Machine-learning estimates for possibly hypothetical materials.

1. Ag2BeSiSe4 (I-4), Cu on Be's site: ML-DD-RSH-CAM (remark: further charges may be stable) E(+1/0) - E_VBM 0.24 eV
2. hexagonal BN(0001)/cubic KCl(110) junction: ML-r2SCAN+rVV10 with HSE06 band edges VBM of the film relative to the substrate 0.57 eV